{"formula": "amorphous Te0.69Al0.31", "xc": "ML-r²SCAN with HSE06's shift", "remark": "a learned potential made the glass; this method failed a lab check", "predicted Tauc gap [eV]": 1.15}